Estimates, from a fitted model

For each compound: ML-estimated thermal conductivity [W/mK]; ML-estimated Debye temperature [kelvin]
NaTbO2 (sodium terbium oxide) is 4.65 430
CeCo4P12 (cerium cobalt phosphide) is 13.2 620
CeGeTe3 is 0.81 171
Li2ZrMoO6 (lithium zirconium molybdenum oxide) is 3.14 516
CdLa2Se4 (cadmium lanthanum selenide) is 1.25 202
SiP7Pd3 is 6.9 399
MgGeN0.04P1.96 is 14.2 403
La2Mg3F12 (lanthanum magnesium fluoride) is 3.11 418
TbAl(BS3)2 is 1.62 345
Na6WGe4 is 1.21 223
Zr0.42Ti0.7Sb0.9Ir0.98 is 7.4 295
intermetallic Sr21V4Bi18 is 0.91 158
LaNb4Sb12 (lanthanum niobium antimonide) is 2.87 290
BeBi1.9Cr0.1O4 (beryllium bismuth chromium oxide) is 1.58 283
Mo23C6 (molybdenum carbide) is 29.9 484
AlSi7 (aluminum silicide) is 18.3 545
GaFeTeO6 is 9.8 562
NbSb3Te4BrCl5 is 0.60 160
Ag9S5Tl is 0.219 150
Ag2Bi2Te4PbSe2 is 0.363 144
YbO2Sb2 is 6.0 233
HfS5 (hafnium sulfide) (Cmcm, No. 63) is 6.0 203
LuO8RbW2 is 2.71 292
Be0.6Mg0.4S (beryllium magnesium sulfide) (F-43m, No. 216) is 16.1 522
SiNiSb is 26.2 358
RbLa(FeAs)4 is 2.29 276
TcF4 (technetium fluoride) is 2.76 291
Cd0.85Sr0.15F2 (cadmium strontium fluoride) is 1.64 315
intermetallic LaSnPd is 5.1 239
Ca4HoSe10Tb3 (Cm, No. 8) is 1.15 242
NiBiO2 (nickel bismuth oxide) is 20.2 275
K2ZrSe3 is 1.18 184